Neural-network predictions for known or invented materials (not first-principles results):

With ML-r2SCAN+rVV10, we obtain for a RbAl6CuPt2(170) slab (Cmcm, #63) a surface energy γ of 1.00 J/m^2.